Q: What does ML-HSE give for amorphous As76Sc20Ta4 oxide (remark: a learned potential made the glass)?
A: The estimated band gap including tail states is 4.64 eV.

Task: estimate the ML-r2SCAN+D3 result for a-Se0.61Te0.26S0.07Sb0.06 (remark: a learned potential made the glass).
Answer: estimated Eg (without band tails) 1.13 eV

Task: estimate the ML-HSE result for a-Ga0.77Y0.12Ti0.11O1.55 (remark: a learned potential made the glass).
Answer: estimated band gap including tail states 4.36 eV

Task: estimate the ML-r2SCAN+D3 result for amorphous As18Ge15Si67 (remark: a learned potential made the glass).
Answer: estimated Eg (without band tails) 1.67 eV

Task: estimate the ML-HSE result for a-Te0.5Ge0.29Sb0.21 (remark: a learned potential made the glass).
Answer: estimated Eg (without band tails) 1.21 eV

Q: What does ML-HSE give for a-As0.77Ga0.12Ge0.11 (remark: a learned potential made the glass)?
A: The estimated Eg (without band tails) is 1.81 eV.

Task: estimate the ML-r2SCAN+D3 result for a-Sb0.31Te0.25S0.24Se0.2 (remark: a learned potential made the glass).
Answer: estimated Eg (without band tails) 1.21 eV

Q: What does ML-r2SCAN+D3 give for a-Te0.64Ga0.27Se0.09 (remark: a learned potential made the glass)?
A: The estimated Eg (without band tails) is 1.06 eV.

Q: What does ML-r²SCAN give for a-Ge0.57Sc0.37La0.06O1.78 (remark: a learned potential made the glass)?
A: The estimated band gap including tail states is 3.81 eV.

Task: estimate the ML-HSE result for a-Sr0.44Si0.33Al0.15Ti0.08O1.49 (remark: a learned potential made the glass).
Answer: estimated band gap including tail states 5.00 eV

Task: estimate the ML-r2SCAN+D3 result for a-Ga0.31Se0.31As0.24Te0.14 (remark: a learned potential made the glass).
Answer: estimated Eg (without band tails) 1.58 eV

Task: estimate the ML-HSE result for a-Al0.45Si0.39Y0.16O1.7 (remark: a learned potential made the glass).
Answer: estimated band gap including tail states 5.63 eV

Task: estimate the ML-r2SCAN+D3 result for a-Se0.48As0.28Ge0.15Te0.09 (remark: a learned potential made the glass).
Answer: estimated Eg (without band tails) 1.55 eV

Task: estimate the ML-r2SCAN+D3 result for amorphous Te34Si17Sb49 (remark: a learned potential made the glass).
Answer: estimated Eg (without band tails) 1.02 eV

Q: What does ML-r2SCAN+D3 give for amorphous As62Te3Se35 (remark: a learned potential made the glass)?
A: The estimated Eg (without band tails) is 1.45 eV.

Q: What does ML-HSE give for a-Se0.74Sb0.14Ga0.12 (remark: a learned potential made the glass)?
A: The estimated Eg (without band tails) is 1.58 eV.

Task: estimate the ML-r2SCAN+D3 result for a-S0.51Te0.18Si0.16As0.15 (remark: a learned potential made the glass).
Answer: estimated Eg (without band tails) 1.79 eV

Task: estimate the ML-r²SCAN result for amorphous silicon lanthanum magnesium oxynitride (Si0.69La0.19Mg0.12O1.53N0.17) (remark: a learned potential made the glass).
Answer: estimated band gap including tail states 3.78 eV

Task: estimate the ML-r2SCAN+D3 result for a-Se0.45Ge0.43Sb0.07Ga0.05 (remark: a learned potential made the glass).
Answer: estimated Eg (without band tails) 1.36 eV

Q: What does ML-HSE give for a-Te0.53Sb0.47 (remark: a learned potential made the glass)?
A: The estimated Eg (without band tails) is 1.16 eV.

Task: estimate the ML-HSE result for amorphous silicon aluminum titanium oxynitride (Si0.9Al0.06Ti0.04O1.026N0.629) (remark: a learned potential made the glass).
Answer: estimated band gap including tail states 3.38 eV

Q: What does ML-HSE give for a-Na0.44Si0.36Y0.2O1.24 (remark: a learned potential made the glass)?
A: The estimated band gap including tail states is 5.13 eV.

Q: What does ML-r²SCAN give for a-Sn0.34Mg0.34Si0.2Ti0.12O1.66 (remark: a learned potential made the glass)?
A: The estimated band gap including tail states is 3.24 eV.

Task: estimate the ML-HSE result for amorphous magnesium silicon titanium oxynitride (Mg0.4Si0.34Ti0.26O0.903N0.465) (remark: a learned potential made the glass).
Answer: estimated band gap including tail states 3.32 eV

Q: What does ML-r²SCAN give for amorphous silicon tantalum titanium oxynitride (Si0.65Ta0.3Ti0.05O1.785N0.243) (remark: a learned potential made the glass)?
A: The estimated band gap including tail states is 2.75 eV.

Task: estimate the ML-r2SCAN+D3 result for a-Se0.38As0.29Te0.24Ge0.09 (remark: a learned potential made the glass).
Answer: estimated Eg (without band tails) 1.39 eV

Task: estimate the ML-r2SCAN+D3 result for a-As0.47Se0.28S0.17Si0.08 (remark: a learned potential made the glass).
Answer: estimated Eg (without band tails) 1.76 eV

Q: What does ML-HSE give for amorphous Sb33S67 (remark: a learned potential made the glass)?
A: The estimated Eg (without band tails) is 1.99 eV.

Q: What does ML-HSE give for a-As0.5Se0.39S0.07Ge0.04 (remark: a learned potential made the glass)?
A: The estimated Eg (without band tails) is 2.10 eV.

Q: What does ML-HSE give for amorphous silicon magnesium oxynitride (Si0.8Mg0.2O1.221N0.386) (remark: a learned potential made the glass)?
A: The estimated band gap including tail states is 4.62 eV.

Task: estimate the ML-r²SCAN result for amorphous silicon scandium titanium tantalum oxynitride (Si0.65Sc0.18Ti0.12Ta0.05O1.267N0.445) (remark: a learned potential made the glass).
Answer: estimated band gap including tail states 2.35 eV

Task: estimate the ML-HSE result for a-Al0.62Si0.36Ta0.02O1.7 (remark: a learned potential made the glass).
Answer: estimated band gap including tail states 5.53 eV